Surrogate-model predictions

crystal & symmetry & case & theory & result \\
\hline
4H-SiC & - & nearest-neighbor pair of substitutional Bi on the Si sublattice and a Be_Si substitution & estimated HSE06 & binding energy when E_F lies at the valence band's top 0.44 eV \\
zinc-blende AlAs & F-43m & La_Al-C_i pair & surrogate HSE06 & binding energy evaluated at the conduction band's bottom 0.42 eV \\
monoclinic ZrO2 & - & nearest-neighbor pair of a F_O substitution and As substituting for Zr & surrogate HSE06 & complex binding energy with E_F at mid-gap 0.04 eV \\
tungstenite (WS2) & P63/mmc & C at a W site paired with Se in place of one S atom & ML-predicted HSE06 & binding energy (positive if they attract) (C_W(-1) + Se_S(0) → C_W–Se_S(-1)) 0.13 eV \\
orthorhombic Si2N2O & - & 1NN complex of Mg on the Si sublattice with a single C atom replacing O & surrogate HSE06 & equilibrium binding energy at the valence band's top 3.88 eV \\
wurtzite AlN & - & Al on the N sublattice as a nearest neighbour of Y substituting for Al & ML-predicted HSE06 & binding energy of the pair in charge state +2 0.9 eV \\
zircon (ZrSiO4) & - & B_Zr-Ca_Si pair & ML-predicted HSE06 & association energy for B_Zr(0) + Ca_Si(+1) → B_Zr–Ca_Si(+1) 2.46 eV \\
rutile TiO2 & - & H_i defect directly beside an extra Ni atom between lattice sites & ML-HSE06 & binding energy (attraction positive) for H_i(+1) + Ni_i(+2) → H_i–Ni_i(+3) 0.05 eV \\
α-quartz SiO2 & - & Cu_i-Na_i complex & surrogate HSE06 & binding energy (positive if they attract) (Cu_i(-1) + Na_i(+1) → Cu_i–Na_i(0)) 1.8 eV \\
rhombohedral LaAlO3 & - & nearest-neighbor pair of Ti on the La site and a Li atom occupying an Al site & estimated HSE06 & binding energy (positive if they attract) (Li_Al(0) + Ti_La(+1) → Li_Al–Ti_La(+1)) 0.76 eV \\
zinc-blende GaP & - & Si occupying one Ga site paired with one La atom in place of a host Ga atom at nearest-neighbour distance & estimated HSE06 & Fermi-level-dependent binding energy at the conduction band's bottom 0.16 eV \\
Hf0.5Zr0.5O2 in hafnia's polar orthorhombic form, with Hf and Zr in alternate (001) planes & - & one Sb atom in place of a host Zr atom with B occupying one Zr site as its nearest neighbour & surrogate HSE06 & reaction energy gain for B_Zr(-1) + Sb_Zr(-1) → B_Zr–Sb_Zr(-2) 0.44 eV \\
rutile GeO2 & P42/mnm & Ga on Ge's site next to Mg on Ge's site & estimated HSE06 & binding energy with pair and constituents neutral 0.79 eV \\
monoclinic HfO2 & P21/c & vacant O site next to an interstitial Fe atom & ML-estimated HSE06 & energy gain upon v_O(+2) + Fe_i(+1) → v_O–Fe_i(+3) 0.12 eV \\
diamond cubic Si & Fd-3m & complex of interstitial Fe and a single O interstitial at nearest-neighbour separation & ML-HSE06 & complex binding energy with E_F at mid-gap 0.44 eV \\
zinc-blende GaAs & - & Ca substituting for Ga next to Mg on the Ga site & ML-HSE06 & energy released by the reaction Ca_Ga(-1) + Mg_Ga(-1) + h⁺ → Ca_Ga–Mg_Ga(-1) -0.01 eV \\
β-Ga2O3 & - & As_O substitutional defect and a single Sc atom replacing Ga on neighbouring sites & ML-estimated HSE06 & binding energy evaluated at the host's own trapped hole's level 0.04 eV \\
In0.5Ga0.5As, with In and Ga in alternate (001) planes (the real alloy is mostly random) & - & vacant Ga site with a single Y atom replacing In as its nearest neighbour & surrogate HSE06 & binding energy at E_F = the valence band's top 0.18 eV \\
zincite (ZnO) & - & Lu on Zn's site next to interstitial Zn & surrogate HSE06 & association energy for Lu_Zn(+1) + Zn_i(+2) → Lu_Zn–Zn_i(+3) -0.91 eV \\
Ge-I & - & As on Ge's site next to Pt on Ge's site & ML-predicted HSE06 & defect-pair binding energy for As_Ge(+1) + Pt_Ge(0) → As_Ge–Pt_Ge(+1) 0.41 eV \\
cubic BN & - & complex of substitutional Br on the N sublattice and a Sr atom occupying a B site & ML-estimated HSE06 & association energy for Br_N(+2) + Sr_B(0) → Br_N–Sr_B(+2) 1.22 eV \\
diamond & - & Ga substituting for C next to substitutional Ti on the C site & ML-HSE06 & fixed-charge binding energy (q = -1) -1.13 eV \\
B1 MgO & - & interstitial Cl and an empty Mg lattice site on neighbouring sites & ML-estimated HSE06 & reaction energy gain for v_Mg(0) + Cl_i(+1) → v_Mg–Cl_i(+1) 2.67 eV \\
bixbyite In2O3 & Ia-3 & one C atom in place of a host O atom next to an extra Cu atom between lattice sites & surrogate HSE06 & neutral-state association energy 1.17 eV \\